{"formula": "Mn12Zn3Cr2InS28", "sg": "R3m", "xc": "ML-r²SCAN", "average elastic wave velocity vm [km s⁻¹]": 3.0}
{"formula": "Hg3Nd4O8", "sg": "C2/c", "xc": "ML-r2SCAN+U", "average elastic wave velocity vm [km s⁻¹]": 2.2}
{"formula": "Ba2Bi2CuF15Mg", "sg": "Cc", "xc": "ML-r²SCAN", "average elastic wave velocity vm [km s⁻¹]": 2.3}
{"formula": "Mo2Ni3O11S", "sg": "P-1", "xc": "ML-r2SCAN+U", "average elastic wave velocity vm [km s⁻¹]": 3.8}
{"formula": "Ni3Rh3TiZr", "sg": "P-6m2", "xc": "ML-r²SCAN", "average elastic wave velocity vm [km s⁻¹]": 3.4}
{"formula": "NbRhPdCu", "sg": "I-4m2", "xc": "ML-r²SCAN", "average elastic wave velocity vm [km s⁻¹]": 3.1}
{"formula": "FeMgSn6Te8", "sg": "P21/c", "xc": "ML-r2SCAN+rVV10", "average elastic wave velocity vm [km s⁻¹]": 2.2}
{"formula": "BaCaGe4Li6", "sg": "Cmme", "xc": "ML-r²SCAN", "average elastic wave velocity vm [km s⁻¹]": 3.3}
{"formula": "CaPd2Sn2", "sg": "C2/m", "xc": "ML-r²SCAN", "average elastic wave velocity vm [km s⁻¹]": 2.0}
{"formula": "Cr4Mg3Rh6Sc", "sg": "R3m", "xc": "ML-r²SCAN", "average elastic wave velocity vm [km s⁻¹]": 3.3}
{"formula": "MnZr2O5", "sg": "Cmcm", "xc": "ML-r2SCAN+U", "average elastic wave velocity vm [km s⁻¹]": 3.8}
{"formula": "zinc monoantimonide", "sg": "Cmcm", "xc": "ML-r2SCAN+rVV10", "average elastic wave velocity vm [km s⁻¹]": 2.3}